A fitted model's guesses

ML-r2SCAN+rVV10 predicts that the (0001) facet of trigonal Sr₃SiHgAs₄P₄ in P3̄ (from the bulk band edges) has an IP of 4.7 eV.
ML-r2SCAN+rVV10 with HSE06 band edges gives AgIn₅Se₈(001) covered by BaWO₄(001) a valence band offset of BaWO₄ with respect to AgIn₅Se₈ of -2.2 eV.
ML-r2SCAN+rVV10 predicts that Na2CuSb in P63/mmc has a formation energy per atom of -0.3 eV atom⁻¹.
ML-r2SCAN+rVV10 gives YSbSe2 in R-3m an estimated band gap of 0.0 eV.
ML-r²SCAN predicts that orthorhombic Rh₄Zr₁₁Se₂SO in Cmcm has an estimated band gap of 0.0 eV.
ML-HSE06 predicts that Mn on Pd's site in MgPdPt2O6 in Cmmm (remark: further charges may be stable) has a (+1/0) defect level above the top of the valence band of 0.5 eV.
ML-r2SCAN with HSE06 band edges predicts that Pt5Ga3 on H-terminated diamond(111) (remark: this method failed a lab check) has an electron injection barrier of 4.7 eV.
ML-r²SCAN predicts that Na in Ta at 650 K has a ΔG_seg (bulk → GB) of -1.0 eV.
ML-r²SCAN predicts that a film of crystalline Lu on a-ZrO₂ (remark: a learned potential made the glass) has a W_sep (unrelaxed) of 5.4 J/m2.
ML-r2SCAN+rVV10 predicts that the Cr(110)/molybdenum disilicide-structured MoSi₂(110) interface (remark: this method failed a lab check) has an ideal work of separation (W_sep) of 4.4 J/m2.
ML-PBEsol predicts that the (103) facet of orthorhombic Mo₃TaSe in Pnma has an electron work function of 4.2 eV.
ML-r2SCAN+rVV10 predicts that orthorhombic Li₄GeO₄ in Pnma has a shear modulus μ of 51 GPa.
ML-r2SCAN with HSE06 band edges predicts that RuB₂/InAs(100) (remark: this method failed a lab check) has an electron injection barrier of -0.5 eV.
ML-r²SCAN predicts that the (100) facet of orthorhombic DyLaO₃ in Pnma (remark: 4f levels left out) has an IP of 5.5 eV.
ML-r²SCAN predicts that orthorhombic Zn₂Al₂TiZrGe₂ in Pmc2₁ has a formation energy per atom of -0.4 eV atom⁻¹.
ML-r2SCAN+rVV10 with HSE06 band edges predicts that P63/mmc ZrNi3(10-10) on Fm-3m KCl(100) (remark: this method failed a lab check) has an electron injection barrier of 1.6 eV.
ML-r²SCAN predicts that the (10-1) surface of Ti2Nb3Pd in P-1 has an electron work function of 3.8 eV.
ML-r²SCAN predicts that crystalline CrTa on amorphous HfO2 with 4.5 O/nm² between them (remark: a learned potential made the glass; this method failed a lab check) has an effective workfunction Φ_eff of 4.1 eV.
ML-r²SCAN gives the (0001) facet of trigonal Co₄Fe₁₅Mg₂Ge₃ in P3̄1m a surface formation energy of 1.5 J/m2.
ML-r2SCAN with HSE06 band edges gives Se vacancy in MgBaSe2 in P-3m1 (in the growth that favours it most) (remark: further charges may be stable) an energy of defect formation with the Fermi level at the gap centre of -0.2 eV.
ML-r²SCAN predicts that a neutral iodine vacancy in orthorhombic YI₂Ge₂ in Pma2 (μ_I at the I-rich limit) has an energy of formation of 2.5 eV.
ML-r²SCAN predicts that a neutral nitrogen vacancy in orthorhombic MoHf₂N₃ in Immm (μ_N at the N-rich limit) has an energy of formation of 1.8 eV.
ML-r2SCAN+rVV10 with HSE06 band edges predicts that an Ag(100) contact to BiOI monolayer (remark: this method failed a lab check) has an electron injection barrier of -0.6 eV.
ML-r2SCAN, with HSE06's ε∞ predicts that rhombohedral RhFeCd₃O₆ in R3̄c has a static k value of 16.
ML-r2SCAN+rVV10 gives orthorhombic Sn₃NiY₃ in Cmmm a shear modulus μ of 44 GPa.
ML-r2SCAN+rVV10 predicts that the (401̄) facet of monoclinic Cs₂P₂Cl in C2/m has a surface formation energy of 0.2 J/m2.
ML-r²SCAN predicts that monoclinic In₂Mg₃Ta in C2/m has a compression modulus of 64 GPa.
ML-PBEsol gives the (102) surface of MoCrRu4NGa in P4/mmm a surface formation energy of 2.7 J/m2.
ML-r²SCAN predicts that the (111) facet of cubic GaLaRh₂ in Fm3̄m has an electron work function of 2.8 eV.
ML-r²SCAN gives the (112̄0) facet of rhombohedral Au₁₄Ag₆Ga₃In in R3̄ a surface formation energy of 0.8 J/m2.
ML-r2SCAN+rVV10 with HSE06 band edges predicts that the Pb(111)/bixbyite-structured Y₂O₃(110) interface has an electron injection barrier of 2.4 eV.
ML-r2SCAN+rVV10 with HSE06 band edges gives Ge(110) covered by BaMoO₄(001), coincidence cell 3 a valence band offset of BaMoO₄ with respect to Ge of -4.7 eV.